Surrogate-model predictions for materials that may not exist (not simulated directly).

## NbAc3AsPN8 in Cmc2_1
ML-r2SCAN results
hole mass: 1.3 m_e

## stannic fluoride in Cmmm
ML-r²SCAN+rVV10 results
hole mass: 4 m_e

## GaYCs2I6 in Fm-3m
ML-r²SCAN+rVV10 results
hole mass: 0.5 m_e

## C4H6N14Mn in P-1
ML-r²SCAN+rVV10 results
hole mass: 12 m_e

## La5C2Cl9 in P-1
ML-r2SCAN results
hole mass: 9 m_e

## CdAg2GeSeS3 in Cm
ML-r²SCAN+rVV10 results
hole mass: 0.8 m_e

## Na4P2Se6 in P2_1/c
ML-r²SCAN+rVV10 results
hole mass: 2.1 m_e

## C8H5NiS3Se2 in P2_1
ML-r²SCAN+rVV10 results
hole mass: 6 m_e

## Nb9InAg3Cl25 in Cc
ML-r2SCAN results
hole mass: 8 m_e

## Li8Sb2Te in C2
ML-r2SCAN results
hole mass: 0.6 m_e

## PtSrTeO6 in P-31c
ML-r2SCAN results
hole mass: 5 m_e

## In2Ge2S3 in R3m
ML-r²SCAN+rVV10 results
hole mass: 0.4 m_e

## C9H20O4S2 in P-1
ML-r²SCAN+rVV10 results
hole mass: 11 m_e

## VCs2Cl3F in Immm
ML-r²SCAN+U+rVV10 results
hole mass: 30 m_e

## Rb2PdBr2I2 in Cmmm
ML-r²SCAN+rVV10 results
hole mass: 2.6 m_e

## SnTiZr4O12 in P2_1
ML-r²SCAN+U results
hole mass: 4 m_e

## Ag5LaSe4 in Immm
ML-r2SCAN results
hole mass: 0.4 m_e

## K2Ge3Cl8 in C2/m
ML-r²SCAN+rVV10 results
hole mass: 5 m_e

## C4H8N4O2 in P-1
ML-r²SCAN+rVV10 results
hole mass: 5 m_e

## Mn2Sb2S7 in P-1
ML-r²SCAN+U results
hole mass: 2.2 m_e

## NaUI4Br2 in P63
ML-r²SCAN+U+rVV10 results
hole mass: 3 m_e

## C5H8GaP3 in P4/mbm
ML-r²SCAN+rVV10 results
hole mass: 1.8 m_e

## C9H10N2 in P2_1
ML-r²SCAN+rVV10 results
hole mass: 7 m_e

## GaCsSe3 in P1
ML-r²SCAN+rVV10 results
hole mass: 2.2 m_e

## SrTiSiO5 in C2/c
ML-r2SCAN results
hole mass: 2.9 m_e

## AlInNi2O5 in P2_1
ML-r²SCAN+U results
hole mass: 5 m_e

## ZnTaO(CrO4) in C2/c
ML-r²SCAN+U results
hole mass: 6 m_e

## Co3Be2Na2B14O27 in C2/c
ML-r²SCAN+U results
hole mass: 24 m_e

## ZrC5H5Cl3 in P-1
ML-r²SCAN+rVV10 results
hole mass: 4 m_e

## Se37H28O4 in I-4
ML-r²SCAN+rVV10 results
hole mass: 6 m_e

## CrMgF5 in C2/c
ML-r²SCAN+U results
hole mass: 12 m_e

## Ca3Cs4F10 in I4/mmm
ML-r2SCAN results
hole mass: 11 m_e